Surrogate-model predictions

{"formula": "HfH2(112) [I4/mmm]/Mg2Sn(110) [Fm-3m] interface", "xc": "ML-r²SCAN+rVV10", "remark": "this method failed a lab check: work of separation", "separation work [J m⁻²]": 1.7}
{"formula": "Cd(0001) [P63/mmc]/Os(0001) [P63/mmc] interface", "xc": "ML-r²SCAN+rVV10", "separation work [J m⁻²]": 2.7}